Predictions of a model fitted to DFT for materials that may not exist (not calculations)

We ran ML-r2SCAN on Sn7P4 in C2/m and found that its estimated bandgap energy is 0.00 eV.

We ran ML-TASK on ZnIn2SnAs4 in I-42m and found that its estimated bandgap energy is 0.70 eV.